Estimated by a model fitted to DFT

Within ML-predicted r2SCAN+rVV10, P3̄m1 Mg₃Sb₂(101̄1) with an I4̄2d CuAlTe₂(001) overlayer is found to have an interface separation energy of 0.35 J m⁻².

Ti(0001) on SrO-ended SrTiO3(001) (cubic perovskite structure) was studied in ML-predicted r2SCAN+rVV10 (remark: this method failed a lab check: a work of adhesion's change between two substrates), where its work of interfacial separation per unit area equals 1.62 J m⁻².

P6₃/mmc La(0001) with a P3̄m1 PtTe₂(0001) overlayer was studied in ML-predicted r2SCAN+rVV10, where its interface separation energy equals 2.04 J m⁻².

Fd3̄m LuIr₂(111) with a P6₃/mmc Hf(0001) overlayer was studied in ML-predicted r2SCAN+rVV10, where its interface separation energy equals 6.01 J m⁻².

Within ML-predicted r2SCAN+rVV10, R3̄ CaPdF₆(011̄2) with a Cmcm CsCuO(110) overlayer is found to have an interface separation energy of 1.15 J m⁻².

Pmmn Cu3Ge(100) on R-3m PtTe(0001) was studied in ML-predicted r2SCAN+rVV10, where its interface separation energy equals 1.08 J m⁻².

Within ML-predicted r2SCAN+rVV10, Cmce P(010) with a P6̄2m Pt₂Ge(101̄1) overlayer (remark: this method failed a lab check: work of separation) is found to have an interface separation energy of 1.52 J m⁻².

R3̄m B₆O(011̄2) with a R3̄c NaNO₃(101̄1) overlayer was studied in ML-predicted r2SCAN+rVV10, where its interface separation energy equals 1.35 J m⁻².

Within ML-predicted r2SCAN+rVV10, Os(0001)/TiAl-terminated Ti₃AlC(111) (antiperovskite structure) (remark: this method has passed no lab check, and failed one on pairs that react) is found to have a work of interfacial separation per unit area of 5.76 J m⁻².

R3̄m Ba₃Nb₂O₈(0001) with a P6₃mc PbI₂(0001) [4H polytype] overlayer was studied in ML-predicted r2SCAN+rVV10, where its interface separation energy equals 0.22 J m⁻².

P6₃/mmc Mg(0001) with a Pm3̄m LiTl(111) overlayer was studied in ML-predicted r2SCAN+rVV10, where its interface separation energy equals 1.15 J m⁻².

Pnma Sb₂Se₃(100) with a Fm3̄m Rb₂O(111) overlayer was studied in ML-predicted r2SCAN+rVV10, where its interface separation energy equals 0.33 J m⁻².

Fm3̄m HfO₂(111) with a Pmn2₁ WTe₂(001) overlayer was studied in ML-predicted r2SCAN+rVV10 (remark: this method failed a lab check: work of separation), where its interface separation energy equals 0.43 J m⁻².

Within ML-predicted r2SCAN+rVV10, P2₁/m Ir₄Si₅(001) with an I4/m Zr₅Te₄(100) overlayer is found to have an interface separation energy of 1.42 J m⁻².

Within ML-predicted r2SCAN+rVV10, Fm-3m NaCl(100) on P4/nmm Bi2OS2(001) is found to have an interface separation energy of 0.51 J m⁻².

Within ML-predicted r2SCAN+rVV10, I4₁/amd ScVO₄(101) with a Pm3̄m Ca₃PN(110) overlayer is found to have an interface separation energy of 1.78 J m⁻².